These calculated values have been blurred a little, so none is exact

GaSb (F-43m), Au_i in charge state +1, zinc-blende by approximate r2SCAN -> migration barrier (in all three dimensions) 0.43 eV